Machine-learning estimates, not calculations

We ran ML-estimated HSE06 on Mo at a Hf site paired with Sr on the Hf site in polar orthorhombic HfO2 (remark: shallow levels aren't counted) and found that its thermodynamic 0/-1 level above the valence band is 3.14 eV.
We ran estimated HSE06 on the Sn_Si substitutional defect paired with the N_i defect at nearest-neighbour distance in HfSiO4 (I41/amd) (remark: shallow levels aren't counted) and found that its transition level above valence band (0/-1) is 3.08 eV.
We ran ML-estimated HSE06 on a nearest-neighbor pair of a zinc atom occupying an yttrium site and sulfur on the oxygen site in cubic Y2O3 (Ia-3) (remark: shallow levels aren't counted) and found that its position of the -1/-3 level above the VBM is 5.39 eV.
When Ca on In's site next to Ga on P's site in zinc-blende InP is calculated with ML-predicted HSE06 (remark: shallow levels aren't counted), the transition level above valence band (-1/-2) is 1.25 eV.
We ran surrogate HSE06 on Ti on Al's site next to interstitial Ni in alpha-Al2O3 (remark: shallow levels aren't counted) and found that its ε(0/-1) − E_V is 6.08 eV.
We ran estimated HSE06 on In occupying one Mg site with substitutional O on the Mg site as its nearest neighbour in MgO (Fm-3m) (remark: shallow levels aren't counted) and found that its thermodynamic -2/-3 level above the valence band is 5.83 eV.
When Te replacing an O atom beside Ga replacing a Hf atom in HfZrO4 (Pc) (an ordered alloy) is calculated with ML-HSE06 (remark: shallow levels aren't counted), the E(+7/+5) − E_VBM is 0.69 eV.
We ran estimated HSE06 on the Be interstitial with the Si-on-Ga substitution as its nearest neighbour in wurtzite GaN (remark: shallow levels aren't counted) and found that its transition level above valence band (+3/+1) is 2.81 eV.
We ran ML-predicted HSE06 on the nearest-neighbour pair of an interstitial O atom and the Li_i defect in monoclinic Ga2O3 (remark: shallow levels aren't counted) and found that its +2/+1 thermodynamic level (from VBM) is 0.97 eV.
When the Mg_Al-P_N pair in wurtzite AlN (P63mc) is calculated with estimated HSE06 (remark: shallow levels aren't counted), the ε(0/-1) − E_V is 1.95 eV.
We ran ML-HSE06 on substitutional P on the O sublattice paired with an extra, interstitial O atom in hexagonal La2O3 (remark: shallow levels aren't counted) and found that its transition level for +3/+1 relative to the VBM is 2.83 eV.
We ran ML-predicted HSE06 on the 1NN complex of substitutional C on the O site with the C_O substitutional defect in wurtzite ZnO (P63mc) (remark: shallow levels aren't counted) and found that its energy of the 0/-1 transition above the valence band top is 2.46 eV.
We ran ML-estimated HSE06 on Pt substituting for Si directly beside Fe on the Si sublattice in silicon (remark: shallow levels aren't counted) and found that its ε(0/-1) referenced to the valence band edge is 0.88 eV.
When a nearest-neighbor pair of Ta on the Ga site and O substituting for P in zinc-blende GaP (F-43m) is calculated with surrogate HSE06 (remark: shallow levels aren't counted), the location of ε(+3/+2) above the valence band edge is 0.15 eV.
When the Be-on-In substitution with the Si-on-O substitution as its nearest neighbour in InGaZnO4 (P2/m) (an ordered alloy) is calculated with surrogate HSE06 (remark: shallow levels aren't counted), the transition level above valence band (+3/+1) is 2 eV.
We ran ML-predicted HSE06 on substitutional Te on the Si sublattice beside substitutional Cl on the Si sublattice in 4H-SiC (P63mc) (remark: shallow levels aren't counted) and found that its ε(+3/+2) above the valence band maximum is 1.26 eV.
When the Ca_Si-Cu_i pair in α-quartz SiO2 is calculated with ML-estimated HSE06 (remark: shallow levels aren't counted), the thermodynamic +1/0 level above the valence band is 2.42 eV.
When a single Be atom replacing In as a nearest neighbour of Ti substituting for In in bixbyite In2O3 is calculated with surrogate HSE06 (remark: shallow levels aren't counted), the ε(+2/+1) above the valence band maximum is 0.64 eV.
We ran estimated HSE06 on Al on Si's site next to As on N's site in beta-Si3N4 (remark: shallow levels aren't counted) and found that its thermodynamic charge transition level (+3/+2) from the valence band is 0.37 eV.
When interstitial Ni next to interstitial O in zinc-blende SiGe (F-43m) (an ordered alloy) is calculated with surrogate HSE06 (remark: shallow levels aren't counted), the thermodynamic +1/0 level above the valence band is 0.05 eV.
When Ta occupying one B site directly beside P substituting for N in h-BN (P63/mmc) is calculated with ML-estimated HSE06 (remark: shallow levels aren't counted), the transition level above valence band (-1/-2) is 5.47 eV.
We ran ML-HSE06 on a nearest-neighbor pair of Se on the C site and P at a C site in diamond (remark: shallow levels aren't counted) and found that its ε(+3/+2) above the valence band maximum is 1.2 eV.
When the first-neighbour pair formed by interstitial Cr and Li at a site normally held by Sn in litharge-type SnO is calculated with ML-estimated HSE06 (remark: shallow levels aren't counted), the +2/+1 thermodynamic level (from VBM) is 0.45 eV.
We ran surrogate HSE06 on Sr on Ca's site next to Zn on Ca's site in fluorite CaF2 (remark: shallow levels aren't counted) and found that its transition level above valence band (+1/0) is 1.22 eV.
We ran surrogate HSE06 on a complex of an interstitial N atom and a vacancy on the Be sublattice at nearest-neighbour separation in wurtzite BeO (remark: shallow levels aren't counted) and found that its +1/0 thermodynamic level (from VBM) is 1.97 eV.
When the Cl_Se-Li_W pair in 2H-WSe2 is calculated with estimated HSE06 (remark: shallow levels aren't counted), the 0/-1 thermodynamic level (from VBM) is 0.45 eV.
We ran ML-predicted HSE06 on the Nb_Zn-V_Se complex in zinc-blende ZnSe (F-43m) (remark: shallow levels aren't counted) and found that its (0/-1) level measured from the valence band maximum is 1.8 eV.
When As on Ge's site next to Na on Ge's site in rutile GeO2 is calculated with estimated HSE06 (remark: shallow levels aren't counted), the position of the 0/-1 level above the VBM is 1.08 eV.
When the 1NN complex of a single Ge atom replacing Ti with one Mg atom in place of a host Ti atom in tetragonal SrTiO3 is calculated with ML-predicted HSE06 (remark: shallow levels aren't counted), the transition level above valence band (0/-2) is 0.79 eV.
When the 1NN complex of a single N atom replacing O with one I atom in place of a host N atom in orthorhombic Si2N2O is calculated with estimated HSE06 (remark: shallow levels aren't counted), the energy of the -1/-3 transition above the valence band top is 6.54 eV.
We ran ML-HSE06 on a complex of an As_Mo substitution and interstitial Be in bulk 2H-MoS2 (remark: shallow levels aren't counted) and found that its location of ε(+1/0) above the valence band edge is 1.36 eV.